Estimated by a model fitted to DFT

formula; functional; remark; work of separation [J/m²]
P42/mnm CrO2(101) on P-3m1 CaCd2As2(10-11); surrogate r2SCAN+rVV10; this method failed a lab check: work of separation; 1.1
I-42d AgGaS2(101) on P4mm BaTiO3(110); surrogate r2SCAN+rVV10; -; 0.9
rhombohedral GaBO3 (10-11)/cubic CdTe (110); surrogate r2SCAN+rVV10; -; 0.4
hexagonal Mg (10-10)/hexagonal YCu5 (10-10); surrogate r2SCAN+rVV10; -; 2.1
corundum-structured In2O3 (0001)/Sn (100) interface; surrogate r2SCAN+rVV10; this method failed a lab check: a work of adhesion's change between two substrates; 1.4
P63/m Nb3Te4(10-10) on P213 RhSi(100); surrogate r2SCAN+rVV10; -; 1.6
tetragonal MoO2 (100)/hexagonal NbSi2 (10-10); surrogate r2SCAN+rVV10; -; 2.4
monoclinic Pd7Se2 (001)/cubic MgAl2O4 (110); surrogate r2SCAN+rVV10; this method failed a lab check: work of separation; 1.1
P63/mmc MgMoN2(0001) on Fd-3m C(111); surrogate r2SCAN+rVV10; -; 2.8
cubic Mo3Ge (100)/rhombohedral NaScO2 (10-14); surrogate r2SCAN+rVV10; this method failed a lab check: work of separation; 1.2
α-Ti3SiC2 (0001)/orthorhombic MgSiN2 (010); surrogate r2SCAN+rVV10; this method failed a lab check: work of separation; 3.2
Pnma Sr3GeO(010) on R-3m B(01-12); surrogate r2SCAN+rVV10; -; 2.4
Cmcm CaTi2O4(001) on Fm-3m TbTe(100); surrogate r2SCAN+rVV10; -; 1.1
hexagonal BaAg5 (11-21)/marcasite-type CuSe2 (010); surrogate r2SCAN+rVV10; -; 1.3
zinc blende-structured BN (110)/Pd (001) interface; surrogate r2SCAN+rVV10; this method failed its lab check; 1.9
hexagonal NbAu2 (10-11)/cubic TiRu (100); surrogate r2SCAN+rVV10; -; 3.8
orthorhombic Ir2Si (001)/orthorhombic La2TiO5 (001); surrogate r2SCAN+rVV10; this method failed a lab check: work of separation; 2.1
rhombohedral RbErO2 (10-14)/β-Ba2TiO4 (10-1); surrogate r2SCAN+rVV10; -; 1
tetragonal TiAlN2 (001) [rock salt (100)]/orthorhombic ScGe (001); surrogate r2SCAN+rVV10; -; 1.6
tetragonal TaP (001)/cubic HoTl (110); surrogate r2SCAN+rVV10; -; 3.4
tetragonal Ta2Si (101)/monoclinic Ga2O3 (100); surrogate r2SCAN+rVV10; this method failed a lab check: work of separation; 1.5
tetragonal AlInAs2 (100) [zincblende (110)]/tetragonal LaCuOSe (102); surrogate r2SCAN+rVV10; -; 1
hexagonal CaIn2P2 (0001)/rhombohedral NaLuS2 (0001); surrogate r2SCAN+rVV10; -; 0.5
cubic TiN (100)/tetragonal FeGa3 (001); surrogate r2SCAN+rVV10; this method failed a lab check: work of separation; 1.4
Fm-3m PtIn2(111) on Pm-3m NdHg(111); surrogate r2SCAN+rVV10; -; 2.1
C15 YRh2 (110)/cubic HfB12 (110); surrogate r2SCAN+rVV10; -; 5.1
MoSi2 (001)/Pt3Sn (111) interface; surrogate r2SCAN+rVV10; this method has passed no lab check, and failed one on pairs that react; 3.6
ZrC (001)/Be (0001) interface; surrogate r2SCAN+rVV10; this method has passed no lab check, and failed one on pairs that react; 2.3
tetragonal PaAs2 (001)/cubic CdF2 (110); surrogate r2SCAN+rVV10; this method failed a lab check: work of separation; 1.5
W5Si3 (101)/Bi (0001) interface; surrogate r2SCAN+rVV10; this method has passed no lab check, and failed one on pairs that react; 1.5
R-3 CaSnO3(01-12) on Cmcm Sr2Ta2O7(010); surrogate r2SCAN+rVV10; -; 1.1
tetragonal ZnF2 (100)/orthorhombic KO (111); surrogate r2SCAN+rVV10; -; 0.5